Machine-learning estimates, not calculations

- Ga2O3, Si interstitial, q = 0, β-phase: estimated r2SCAN activation energy for migration 0.59 eV
- TiN, Se on N moving with a neighbouring V_N, rock-salt: estimated r2SCAN migration barrier 3.72 eV
- rhombohedral LiTaO3, In(i) [+1]: ML-estimated HSE06 long-range migration barrier 1.18 eV
- La2O3, -2 state of O-site Te with an adjacent O vacancy, hexagonal: ML-estimated r2SCAN migration energy 3.25 eV
- wurtzite BeO, Br_int [+3]: surrogate r2SCAN migration barrier 2.58 eV
- SiC (space group P63mc), In_int in the 0 charge state, 4H: ML-estimated r2SCAN migration energy 1.83 eV
- monoclinic HfO2, P on the O site paired with a O vacancy with charge -1: ML-r2SCAN migration barrier 3.14 eV
- cuprite Cu2O, P(i) carrying total charge -1: surrogate HSE06 migration energy 0.84 eV